Estimated by a model fitted to DFT

| compound | case | functional | remark | ε(+2/+1) above the valence band maximum [eV] |
|---|---|---|---|---|
| diamond cubic Si | complex of silver replacing a silicon atom and sulfur on the silicon site | ML-predicted HSE06 | shallow levels aren't counted | 0.02 |